Properties predicted by machine learning for known or invented materials (not simulated directly)

Q: What does an ML model of the study of adsorption in HSE06+D4 (starting from r2SCAN+rVV10's structures) give for the (010) surface of WNiRu in Ama2?
A: The adsorption energy ΔE_O calculated with HSE06+D4 is -1.3 eV.

Q: What does an ML model of the study of adsorption in HSE06 (starting from r2SCAN's structures) give for the CoMnW (211) surface in I4/mcm?
A: The HSE06 adsorption energy of CO is -2.3 eV.

Q: What does an ML model of the study of adsorption in HSE06 (starting from r2SCAN's structures) give for the B₂NaS₈Zr₈ (201̄) surface in C2/m?
A: The HSE06 adsorption energy of H₂O is -0.6 eV.

Q: What does ML-RPBE give for the Bi₈N₉ReU₇Y₁₂ (111̄) surface in Cm?
A: The RPBE-calculated nitrogen adsorption energy ΔE_N* is -1.6 eV.

Q: What does an ML model of the study of adsorption in HSE06 (starting from r2SCAN's structures) give for the La₃N₄Sr₂ (0001) surface in P3̄m1?
A: The chlorine adsorption energy calculated with the HSE06 hybrid functional is -2.7 eV.

Q: What does ML-RPBE give for the (001) surface of GaBi in P4/nmm?
A: The CO adsorption energy (RPBE) is 0.1 eV.

Task: estimate the ML model of the study of adsorption in HSE06+D4 (starting from r2SCAN's structures) result for the AlPdRh₂ (001) surface in P4/mmm.
Answer: adsorption energy ΔE_S calculated with HSE06+D4 -2.4 eV

Task: estimate the ML-RPBE result for the As₂₇B₂₆Ga (001) surface in I4̄m2.
Answer: CO adsorption energy (RPBE) -0.9 eV

Task: estimate the ML-r2SCAN result for the CSiTa₃ (001) surface in Pnma.
Answer: ΔE_F* (r2SCAN) -2.2 eV

Q: What does ML-RPBE give for the IrTc₂Ti (110) surface in Fm3̄m?
A: The RPBE-calculated nitrogen adsorption energy ΔE_N* is -1.4 eV.

Task: estimate the ML model of the study of adsorption in HSE06+D4 (starting from r2SCAN's structures) result for the (01-14) surface of Au3AgSi5 in P3m1.
Answer: HSE06-D4 adsorption energy of CO -0.7 eV

Q: What does ML-BEEF-vdW, on RPBE's structures give for the MgTe₃Zn₂ (010) surface in Cmc2₁?
A: The E_ads(O) from BEEF-vdW is 1.1 eV.

Q: What does an ML model of the study of adsorption in HSE06 (starting from r2SCAN's structures) give for the BiIr₂O₆ (0001) surface in P3̄1m?
A: The HSE06 adsorption energy of OH is 1.2 eV.

Q: What does ML-r2SCAN give for the AsReTi (112̄1) surface in P6̄2m?
A: The ΔE_O* (r2SCAN) is -2.1 eV.

Task: estimate the ML model of the study of adsorption in HSE06 (starting from r2SCAN's structures) result for the BiSbSn₂Zr₅ (010) surface in Pm.
Answer: hydrogen adsorption energy calculated with the HSE06 hybrid functional -1.2 eV

Q: What does an ML model of the study of adsorption in HSE06 (starting from r2SCAN's structures) give for the Ga₇GePm₄Ti₄ (031) surface in Immm?
A: The HSE06 adsorption energy of COOH is -2.5 eV.